Estimated by a model fitted to DFT

m-zirconium oxide, niobium–indium defect pair (Nb$_{Zr}$–In$_{Zr}$)
functional: ML-predicted HSE06
remark: shallow levels aren't counted
(0/+) charge transition level below the CBM: 4.8 eV